Estimates for ideal, clean interfaces

| crystal | functional | remark | result |
|---|---|---|---|
| ZnO(10-10)/CuSbS2(001) stack | surrogate r2SCAN+rVV10 | - | ideal work of separation (W_sep) 0.71 J/m^2 |
| GaTe(20-1)/GaSb(100) stack | surrogate r2SCAN+rVV10 | - | ideal work of separation (W_sep) 0.21 J/m^2 |
| Ru5Si3(110)/Ge2As2Te5(0001) stack | surrogate r2SCAN+rVV10 | this method failed a lab check: work of separation | ideal work of separation (W_sep) 2.07 J/m^2 |
| CoSi(111)/NiCl2(0001) stack | surrogate r2SCAN+rVV10 | this method failed a lab check: work of separation | ideal work of separation (W_sep) 0.72 J/m^2 |
| Ni3C(10-14)/AuSn4(001) stack | surrogate r2SCAN+rVV10 | - | ideal work of separation (W_sep) 3.09 J/m^2 |
| Ir(111)/TaC(001) (rock salt structure) | surrogate r2SCAN+rVV10 | this method has passed no lab check, and failed one on pairs that react | separation work 3.62 J/m^2 |
| Hf5Al3N(0001)/Fe2B(101) stack | surrogate r2SCAN+rVV10 | - | ideal work of separation (W_sep) 4.04 J/m^2 |
| P42/nmc ZrO2(001) on Pm-3m CsPbCl3(100) | surrogate r2SCAN+rVV10 | - | ideal work of separation (W_sep) 0.43 J/m^2 |
| TiAlN2(001) [rock salt (100)]/Sr2NBr(10-14) stack | surrogate r2SCAN+rVV10 | this method failed a lab check: work of separation | ideal work of separation (W_sep) 1.19 J/m^2 |
| PdGa(100)/Ti5Si4(001) stack | surrogate r2SCAN+rVV10 | - | ideal work of separation (W_sep) 3.09 J/m^2 |
| Fm-3m Cu(111) on Pnma Ni3B(001) | surrogate r2SCAN+rVV10 | - | ideal work of separation (W_sep) 3.87 J/m^2 |
| Pnma Ru4Si3(001) on I4/mmm TiAl3(112) | surrogate r2SCAN+rVV10 | - | ideal work of separation (W_sep) 3.79 J/m^2 |
| HoS(100)/Ta(110) stack | surrogate r2SCAN+rVV10 | - | ideal work of separation (W_sep) 2.37 J/m^2 |
| TaAs(001)/Au(111) stack | surrogate r2SCAN+rVV10 | - | ideal work of separation (W_sep) 3.13 J/m^2 |
| LaH2(111)/Zr5Si3(0001) stack | surrogate r2SCAN+rVV10 | - | ideal work of separation (W_sep) 1.94 J/m^2 |
| Mo3Al2C(100)/α-W(100) stack | surrogate r2SCAN+rVV10 | - | ideal work of separation (W_sep) 6.48 J/m^2 |